ML-r2SCAN+rVV10 predicts that Al$_{0.8}$Nb$_{0.2}$O$_{1.7}$ glass (remark: a learned potential made the glass) has a formation energy of -3.1 eV/atom.
ML-r2SCAN gives Mn$_2$InSi$_4$S$_3$ (P$\bar{6}$m2) an enthalpy of formation of -0.4 eV/atom.
ML-r2SCAN predicts that Mg$_3$Cd$_5$SbN (P3m1) has an intraband plasma energy at the r2SCAN level of 4.3 eV.
ML-r2SCAN+U and HSE06 gives NiAs$_2$O$_6$ (P4) a static dielectric constant ε$_0$ of 9.
ML-r2SCAN gives Hf$_3$Zn$_2$Pd (Pm) a bulk modulus of 131 GPa.
ML-r2SCAN+rVV10 with HSE06 band edges predicts that cubic ScPd$_3$(100)/hexagonal Si$_3$N$_4$(10$\bar{1}$0), coincidence cell 3 (remark: this method failed a lab check) has a Schottky barrier Φ$_n$ of 3.6 eV.
ML-r2SCAN+rVV10 predicts that the (110) surface plane of Cs$_2$S (Fm$\bar{3}$m) (from the bulk band edges) has a VBM depth below vacuum of 3.2 eV.
ML-r2SCAN predicts that Ca$_3$SeS$_2$ (P3$_1$21) has an orientation-averaged linear expansion coefficient α(300 K) of 14 ppm/°C.